Surrogate-model predictions

1. m-HfO₂, Kᵢ-Ta_Hf associate: ML-HSE complex binding energy for neutral pair from neutral constituents (positive = bound) 0.94 eV
2. beta-Ga2O3 (C2/m), Cd on Ga's site next to Y on Ga's site: ML-predicted HSE complex binding energy for Cd_Ga¹⁺ + Y_Ga⁰ -> (Cd_Ga–Y_Ga)¹⁺ (positive = bound) 0.08 eV
3. B4 ZnO, Y_Zn-C_O associate: ML-estimated HSE complex binding energy for C_O⁰ + Y_Zn¹⁺ -> (C_O–Y_Zn)¹⁺ (positive = bound) -0.03 eV
4. alpha-Al2O3 (R-3c), Be on Al's site next to Ca on Al's site: ML-estimated HSE complex binding energy for neutral pair from neutral constituents (positive = bound) 1.14 eV
5. beta-Si₃N₄, I_N-C_Si associate: ML-predicted HSE complex binding energy for neutral pair from neutral constituents (positive = bound) 3.8 eV
6. wurtzite BeO (P63mc), W on Be's site next to interstitial H: ML-HSE complex binding energy for W_Be⁰ + Hᵢ¹⁺ -> (W_Be–Hᵢ)¹⁺ (positive = bound) 3.21 eV
7. hafnon (HfSiO₄), P_Si-In_Hf associate: surrogate HSE complex binding energy for In_Hf⁰ + P_Si¹⁺ -> (In_Hf–P_Si)¹⁺ (positive = bound) 0.1 eV
8. rutile TiO2 (P42/mnm), Br on O's site next to Sr on Ti's site: ML-predicted HSE complex binding energy for Br_O¹⁺ + Sr_Ti²⁻ -> (Br_O–Sr_Ti)¹⁻ (positive = bound) 0.23 eV
9. zinc-blende GaAs (F-43m), As on Ga's site next to interstitial Ni: surrogate HSE complex binding energy for As_Ga⁰ + Niᵢ⁰ -> (As_Ga–Niᵢ)⁰ (positive = bound) 0.51 eV
10. wurtzite GaN, Hf_Ga-Cl_N associate: surrogate HSE complex binding energy for Cl_N²⁺ + Hf_Ga¹⁺ -> (Cl_N–Hf_Ga)³⁺ (positive = bound) -1.14 eV
11. 2H-MoS2 (P63/mmc), Al on Mo's site next to Se on S's site: surrogate HSE complex binding energy for neutral pair from neutral constituents (positive = bound) 0.05 eV
12. c-In₂O₃, Mnᵢ-Te_O associate: surrogate HSE complex binding energy for Te_O⁰ + Mnᵢ³⁺ -> (Te_O–Mnᵢ)³⁺ (positive = bound) 0.3 eV